Task: estimate the ML-r2SCAN result for NbAu$_2$/GaAs (110).
Answer: interface energy 1.14 J/m^2

Q: What does ML-r2SCAN give for ZrMo2 on AlGaN2(0001)?
A: The interface energy is -0.80 J/m^2.

Q: What does ML-r2SCAN give for MoSi$_2$/Ge (100)?
A: The interface energy is 1.88 J/m^2.

Task: estimate the ML-r2SCAN result for Zr3Au on 4H-SiC(0001).
Answer: interface energy 1.07 J/m^2

Q: What does ML-r2SCAN give for YGa$_6$/Si (110), with Y segregated at the interface?
A: The interface energy is 0.03 J/m^2.

Task: estimate the ML-r2SCAN result for RhAs/CdS (10-10).
Answer: interface energy 0.93 J/m^2

Task: estimate the ML-r2SCAN result for Hf/AlGaN$_2$ (10-10).
Answer: interface energy -2.17 J/m^2

Q: What does ML-r2SCAN give for Er5Si3 on SiGe(110)?
A: The interface energy is 0.26 J/m^2.

Q: What does ML-r2SCAN give for VNi$_3$/InAlAs$_2$ (001)?
A: The interface energy is 0.91 J/m^2.

Task: estimate the ML-r2SCAN result for TiNi$_2$Ga/Si (100), with Ir segregated at the interface.
Answer: interface energy 0.16 J/m^2

Q: What does ML-r2SCAN give for IrGe/AlAs (001)?
A: The interface energy is 0.93 J/m^2.

Q: What does ML-r2SCAN give for Na/β-Ga$_2$O$_3$ (-201)?
A: The interface energy is -2.64 J/m^2.

Q: What does ML-r2SCAN give for LaB6 on InGaAs2(110)?
A: The interface energy is 1.15 J/m^2.

Task: estimate the ML-r2SCAN result for ReB$_2$/c-BN (001).
Answer: interface energy 4.85 J/m^2

Task: estimate the ML-r2SCAN result for TiSb2 on 6H-SiC(000-1).
Answer: interface energy 1.73 J/m^2

Task: estimate the ML-r2SCAN result for Cr3Ga on SiGe(001).
Answer: interface energy 1.39 J/m^2